1. Nb2Ni2Rh (P4/mbm): ML-r²SCAN incompressibility 232 GPa
2. V2MoCr (P4/mmm): ML-r²SCAN intraband plasma frequency 5.74 eV
3. YPaO4 (C2/m): ML-r²SCAN predicted band gap Eg 3.18 eV
4. La2(SeO3)3 (Pnma), gallium at the oxygen position (Ga_O): ML-HSE (remark: further charges may be stable) acceptor ionization energy (0/-) 3.01 eV
5. Os(0001)/Ta-terminated ε-TaN-type TaN(0001) stack: ML-r2SCAN+rVV10 (remark: this method failed a lab check) interfacial cleavage energy 6.59 J/m²
6. Na8Al6HMo6O26I (P1): ML-HSE predicted band gap Eg 2.51 eV
7. Y3Ba/a-ZrO2: ML-r²SCAN (remark: a learned potential made the glass) work of separation W_sep without relaxation 3.93 J/m²
8. Fm-3m NdSe(100) on P63/mmc InSe(0001): ML-r2SCAN+rVV10 with HSE06 band edges (remark: this method failed a lab check; 4f levels left out) electron injection barrier 0.04 eV
9. Cu2S (Cmc21): ML-r²SCAN incompressibility 74 GPa
10. Fr2PtBi2 (Cmcm), (010) face: ML-r²SCAN E_vac − E_VBM 2.51 eV
11. Na16Sn2Hg5Mo4Pd (Pmmn): ML-r²SCAN ρ(300 K) 69 μΩ·cm
12. BaGa2SiO6 (C2/c): ML-GGA-PBEsol incompressibility 66 GPa